K3CuP2S7 (P21/c) by ML-r²SCAN+rVV10 -> bulk modulus B0 20.2 GPa